Machine-learning estimates, not calculations

crystal	space group	case	theory	result
polar orthorhombic HfO2	-	Nb substituting for Hf beside an I atom occupying an O site	ML-estimated HSE06	binding energy (positive if they attract) (I_O(-1) + Nb_Hf(-4) → I_O–Nb_Hf(-5)) 1.06 eV
silicon	-	Ag occupying one Si site paired with an extra Mn atom between lattice sites at nearest-neighbour distance	ML-predicted HSE06	binding energy for all-neutral constituents 2.03 eV
3C-SiC	-	complex of substitutional Cd on the C sublattice and Cl on the C site	ML-HSE06	binding energy (positive if they attract) (Cd_C(-2) + Cl_C(+2) → Cd_C–Cl_C(0)) 1.87 eV
α-Al2O3	R-3c	interstitial O beside a Cl_O substitution	ML-HSE06	neutral complex dissociation energy 4.41 eV
rhombohedral LaAlO3	-	single Ga atom replacing La directly beside Ga substituting for La	ML-predicted HSE06	binding energy of the complex formed via Ga_La(0) + Ga_La(0) → Ga_La–Ga_La(0) 0.34 eV
cubic Y2O3	Ia-3	Fe substituting for Y paired with Ti occupying one Y site at nearest-neighbour distance	ML-predicted HSE06	energy lowering upon pairing, Fe_Y(+1) + Ti_Y(+1) → Fe_Y–Ti_Y(+2) 0.16 eV
InGaZnO4	P2/m	arsenic at a gallium site paired with lanthanum substituting for gallium, an ordered alloy	ML-predicted HSE06	binding energy when E_F lies at mid-gap 0.25 eV
diamond	-	Ge occupying one C site as a nearest neighbour of one Fe atom in an interstitial position	estimated HSE06	neutral complex dissociation energy 0.32 eV
CuAu-I ordered InGaAs2	P-4m2	K in place of one Ga atom next to substitutional Lu on the In sublattice, an ordered alloy	ML-HSE06	binding energy at E_F = the conduction band's bottom -0.07 eV
wurtzite GaN	-	complex of substitutional C on the N site and the Ni interstitial at nearest-neighbour separation	ML-HSE06	binding energy of the complex formed via C_N(-1) + Ni_i(0) → C_N–Ni_i(-1) 0.38 eV
germanium	-	Cl on Ge's site next to interstitial H	ML-predicted HSE06	pair binding energy (Cl_Ge(+1) + H_i(+1) → Cl_Ge–H_i(+2)) 1.84 eV
MgO	Fm-3m	Fe_Mg-N_O complex	ML-HSE06	binding energy (positive if they attract) (Fermi level at the valence band's top) -1.11 eV
wurtzite AlN	-	B substituting for Al paired with a Sn_Al substitution	ML-estimated HSE06	reaction energy gain for B_Al(0) + Sn_Al(+1) → B_Al–Sn_Al(+1) 0.21 eV
bromellite (BeO)	-	nearest-neighbor pair of an iron atom at an interstitial site and a missing oxygen atom	surrogate HSE06	binding energy evaluated at the conduction band's bottom 0.95 eV
zinc-blende GaAs	-	substitutional Sc on the Ga site and one La atom in place of a host Ga atom side by side	ML-estimated HSE06	binding energy, neutral complex from neutral partners 0.01 eV
c-BAs	-	one Cl atom in place of a host As atom next to a single Sn atom replacing B	ML-predicted HSE06	complex binding energy with E_F at the valence band's top -0.75 eV
HfSiO4	I41/amd	substitutional B on the Si site and the Br-on-O substitution side by side	ML-HSE06	binding energy when E_F lies at the valence band's top 1.59 eV
α-quartz SiO2	P3221	Nb on the Si sublattice paired with the Sn_Si substitutional defect at nearest-neighbour distance	ML-predicted HSE06	binding energy (positive if they attract) (between neutral defects) 0.23 eV
Hf0.5Zr0.5O2 in hafnia's polar orthorhombic form, with Hf and Zr in alternate (001) planes	-	Li_Zr substitution next to W on the Hf site	ML-predicted HSE06	binding energy, neutral complex from neutral partners 4.68 eV
2H-MoS2	-	Ba_Mo-V_S complex	ML-HSE06	binding energy for all-neutral constituents 1.77 eV
monoclinic ZrO2	P21/c	B_Zr-Be_i pair	surrogate HSE06	fixed-charge binding energy (q = -2) 2.09 eV
h-BN	-	complex of a Ge_B substitution and a B vacancy	estimated HSE06	pair binding energy (Ge_B(+1) + v_B(0) → Ge_B–v_B(+1)) 2 eV
rutile (TiO2)	-	Ag-on-Ti substitution and the Zr-on-Ti substitution on neighbouring sites	surrogate HSE06	binding energy (positive if they attract) (Ag_Ti(0) + Zr_Ti(0) → Ag_Ti–Zr_Ti(0)) -0.02 eV
rutile germanium dioxide	P4₂/mnm	pair made of the vanadium interstitial and Ag incorporated on the Ge sublattice	ML-estimated HSE	E_bind for neutral pair from neutral constituents (energy cost of separating the pair) 7.61 eV
bulk 2H-WSe2	-	nearest-neighbour configuration of Na occupying one W site and Mg on the W sublattice	ML-predicted HSE06	binding energy (positive if they attract) (Mg_W(0) + Na_W(-1) → Mg_W–Na_W(-1)) 1.9 eV
ZrSiO4	I41/amd	1NN complex of Sr occupying one Zr site with N at an interstitial site	surrogate HSE06	binding energy for Sr_Zr(-2) + N_i(-2) → Sr_Zr–N_i(-4) -1.34 eV
hexagonal La2O3	P-3m1	nearest-neighbor pair of a Cl interstitial and a Be_La substitution	surrogate HSE06	energy lowering upon pairing, Be_La(-1) + Cl_i(-1) → Be_La–Cl_i(-2) 0.8 eV
zinc-blende InP	-	Cd on In's site next to Li on In's site	surrogate HSE06	binding energy of the complex formed via Cd_In(-1) + Li_In(-2) → Cd_In–Li_In(-3) -0.59 eV
cubic In2O3	-	nearest-neighbour configuration of the Be-on-In substitution and the Mo-on-In substitution	surrogate HSE06	binding energy for Be_In(-1) + Mo_In(+3) → Be_In–Mo_In(+2) 1.49 eV